formula  symmetry  case  theory  remark  result
Co4BP3  Pm  -  ML-r²SCAN  -  Drude plasma frequency 2.7 eV
6H-SiC(000-1)–Sc3Si5 interface  -  -  ML-r2SCAN with HSE06 band edges  this method failed a lab check  electron injection barrier 0.9 eV
(001)-oriented AgBi2InS5 surface  C2/m  -  ML-r2SCAN+rVV10  -  surface energy 0.4 J/m2
Sc3YO6  R-3  Sc_Y–Y_Sc double antisite, charge: 0  ML-r²SCAN  -  total energy change on exchanging the positions of two nearby atoms -0.1 eV
CdSe(000-1)–PtGe2 interface  -  -  ML-r²SCAN  -  interfacial energy γ 0.7 J/m2
K2(HCS3)F·H2S  P2_1/m  -  ML-r²SCAN  -  electron effective mass m* 1.8 m_e
Na3Ni4P4  Pm  -  ML-r²SCAN  -  bulk modulus B 84 GPa
2L-ZrOS4  -  -  ML-r2SCAN+rVV10  this method failed a lab check  interfacial work of separation 0.27 J/m2